Machine-learning estimates for possibly hypothetical materials (not simulated directly)

| crystal | symmetry | system | theory | remark | result |
|---|---|---|---|---|---|
| La₂Zr₂O₅Te₂ | I4/mmm | Zr-on-Te antisite (Zr_Te) | ML-r²SCAN with HSE06 band edges | further charges may be stable | transition level above valence band (0/-1) 1.60 eV |
| Zr₃Mn₂Sn₃ | Cmcm | (010) surface plane | ML-RPBE | - | adsorption energy of N by RPBE -0.99 eV |
| junction between Cd₀.₂₅Mg₀.₇₅S₀.₄₃₇₅Se₀.₅₆₂₅ and GaSb₀.₈₁₂₅As₀.₁₈₇₅ (substrate: GaSb(001)) | - | - | ML-HSE06 + SOC | this method failed a lab check | electron barrier from the first layer into the second -0.25 eV |
| Ru(0001)/Ru-ended RuSi(111) stack | - | - | ML-r²SCAN+rVV10 | this method failed a lab check | work of separation 4.26 J/m² |
| Cs₂NiGeO₄ | Cmce | (100) surface plane | ML-DFT (r2SCAN) | - | surface energy 0.23 J/m2 |
| a-Al₀.₂₇Si₀.₂₆Ba₀.₂₆La₀.₂₁O₁.₅ | - | - | ML-DFT (r2SCAN) | a learned potential made the glass | static dielectric constant 12.3 |
| MoRuP₂ | P6₃/mmc | - | ML-DFT (r2SCAN) | - | formation energy -0.59 eV/atom |
| Ca2SnGeTe4 | P3 | Ca on Te's site | ML-r²SCAN+rVV10 with HSE06 band edges | further charges may be stable | transition level above valence band (+1/0) 0.63 eV |
| KNi3In4 | R-3m | (0001) surface | ML-r²SCAN+rVV10 | - | surface energy 0.28 J/m2 |
| Ra₃Nb₂O₈ | R3̄ | (011̄5) surface plane | ML-DFT (r2SCAN) | - | ionization energy 5.88 eV |
| a-P₀.₃₆Ag₀.₃₃Si₀.₂₆Ga₀.₀₅ | - | - | ML-r²SCAN with HSE06's shift | a learned potential made the glass; this method failed a lab check | predicted Tauc gap 1.10 eV |
| amorphous Ge22Te78 | - | - | ML-r²SCAN+D3 | a learned potential made the glass | predicted gap without tail states 0.92 eV |
| amorphous Al32Y31Hf29Si8 oxide | - | - | ML-r²SCAN+rVV10 | a learned potential made the glass | formation energy -3.58 eV/atom |
| BaGaIO₆ | P312 | temperature: 300 | ML-DFT (r2SCAN) | - | mean lattice thermal conductivity with one isotope of each element at 300 K by the Boltzmann equation in r2SCAN 5.7 W/(m K) |
| BaCu₂Al₉ | I4̄2m | - | ML-DFT (r2SCAN) | - | plasma frequency 4.12 eV |
| La₂O₂Te(103) grown on LiI(100) | - | - | ML-r²SCAN+rVV10 with HSE06 band edges | - | valence offset (film less substrate) 1.51 eV |